Estimated by a model fitted to DFT

Within estimated r2SCAN, interstitial carbon diffusion in AlN (P63mc) (wurtzite, charge 0) is found to have a migration barrier of 1.72 eV. Within ML-HSE06, a nearest-neighbor pair of an extra, interstitial N atom and a Be atom occupying a Hf site in monoclinic HfO2 is found to have a reaction energy gain for Be_Hf(-1) + N_i(+2) → Be_Hf–N_i(+1) of 3.72 eV. Mo substituting for Ga beside a Mn_Ga substitution in monoclinic Ga2O3 was studied in ML-predicted HSE06 (remark: shallow levels aren't counted), where its energy of the +1/0 transition above the valence band top equals 2.51 eV. Within ML-estimated HSE06, the W monovacancy immediately neighbouring a single Se atom replacing S in bulk 2H-WS2 is found to have a binding energy (positive if they attract) (Se_S(0) + v_W(0) → Se_S–v_W(0)) of 0.19 eV. Within ML-predicted HSE06, I hopping via vacancies in Al2O3 (C2/m) (θ-phase, on O's site, paired with a vacancy of O, charge +1) is found to have an activation energy for migration of 4.39 eV. Pt on Si's site next to interstitial vanadium (V, which isn't a vacancy) in diamond cubic Si (Fd-3m) was studied in ML-estimated HSE06, where its binding energy (positive if they attract) (between neutral defects) equals 1.6 eV. Within surrogate HSE06, Ga on the Sn sublattice and C occupying one O site side by side in rutile SnO2 is found to have a binding energy (positive if they attract) (between neutral defects) of 3.69 eV. Within surrogate HSE06, the Te_N-C_i complex in wurtzite GaN (remark: shallow levels aren't counted) is found to have a thermodynamic +3/+2 level above the valence band of 0.64 eV. A C atom at an interstitial site paired with an extra, interstitial Cl atom in 4H-SiC was studied in ML-estimated HSE06 (remark: shallow levels aren't counted), where its +1/0 level below the conduction band minimum equals 1.13 eV. Calcium at a hafnium site next to a beryllium atom at an interstitial site in HfZrO4 (Pc) (an ordered alloy) was studied in ML-estimated HSE06, where its binding energy (positive if they attract) (Ca_Hf(-2) + Be_i(0) → Ca_Hf–Be_i(-2)) equals 0.33 eV. Within ML-estimated HSE06, P substituting for Ca next to a Re atom occupying a Ca site in fluorite CaF2 is found to have a binding energy (positive if they attract) (Fermi level at the conduction band's bottom) of 0.51 eV. Al_Si with a neighbouring V_Si in NiSi (orthorhombic) was studied in ML-predicted r2SCAN, where its migration barrier equals 1.65 eV. The nearest-neighbour configuration of the Zr-on-Ga substitution and Zr at a site normally held by Ga in zinc-blende GaAs was studied in surrogate HSE06, where its binding energy with the Fermi level at the conduction band's bottom equals -0.08 eV. Within ML-estimated HSE06, Ca in place of one B atom paired with a B interstitial in BN (F-43m) is found to have a binding energy (positive if they attract) (Ca_B(+1) + B_i(+1) → Ca_B–B_i(+2)) of 1.28 eV. Within estimated HSE06, a vacancy left by a missing P atom and a single B atom replacing Ga on neighbouring sites in zinc-blende GaP (F-43m) (remark: shallow levels aren't counted) is found to have an energy of the -1/-2 transition below the conduction band bottom of 0.12 eV. Interstitial C atoms [+4] in tetragonal ZrO2 was studied in surrogate r2SCAN, where its migration enthalpy equals 1.39 eV. Fe on Si's site next to Fe on Si's site in sinoite (Si2N2O) was studied in ML-predicted HSE06 (remark: shallow levels aren't counted), where its thermodynamic -2/-3 level above the valence band equals 5.37 eV. Within ML-predicted HSE06, a complex of silicon in place of one oxygen atom and zirconium on the copper site in cuprite Cu2O is found to have an energy released by the reaction Si_O(0) + Zr_Cu(0) → Si_O–Zr_Cu(0) of 0.31 eV. O on the N sublattice immediately neighbouring Zn occupying one Si site in β-Si3N4 was studied in surrogate HSE06 (remark: shallow levels aren't counted), where its thermodynamic charge transition level (-1/-3) from the valence band equals 5.46 eV. Hf interstitial with charge +1 in SnO (P4/nmm) (tetragonal) was studied in ML-estimated HSE06, where its activation energy for migration equals 1.38 eV. The 1NN complex of the Ge-on-Si substitution with an extra Li atom between lattice sites in low quartz (SiO2) was studied in ML-estimated HSE06 (remark: shallow levels aren't counted), where its E(+1/-1) − E_VBM equals 5.45 eV. Within ML-r2SCAN, the +5 state of As in interstitial configuration in La2O3 (hexagonal) is found to have a kinetic barrier to long-range diffusion of 1.92 eV. The nearest-neighbour configuration of Ca substituting for Zn and substitutional Si on the O site in crystalline InGaZnO4, with Ga and Zn ordered in rows was studied in ML-HSE06, where its fixed-charge binding energy for Ca_Zn(0) + Si_O(+6) → Ca_Zn–Si_O(+6) equals 0.48 eV. The first-neighbour pair formed by the Li_i defect and O at an interstitial site in alpha-Ge was studied in ML-HSE06, where its binding energy (positive if they attract) (Li_i(+1) + O_i(0) → Li_i–O_i(+1)) equals 0.38 eV. Within ML-predicted HSE06, Ge occupying one Zn site with one Cl atom in place of a host O atom as its nearest neighbour in wurtzite ZnO is found to have a binding energy (positive if they attract) (Cl_O(+1) + Ge_Zn(+2) → Cl_O–Ge_Zn(+3)) of -1.36 eV. W in interstitial configuration with charge +4 in bixbyite Sc2O3 was studied in ML-predicted r2SCAN, where its migration energy equals 2.22 eV. Within surrogate HSE06, C substituting for O and Se on the O sublattice on neighbouring sites in rutile TiO2 (P42/mnm) is found to have an energy released by the reaction C_O(-2) + Se_O(0) → C_O–Se_O(-2) of 0 eV. La on the Mo sublattice directly beside Sn on the Mo sublattice in bulk 2H-MoS2 was studied in surrogate HSE06 (remark: shallow levels aren't counted), where its transition level below conduction band (+1/0) equals 1.43 eV.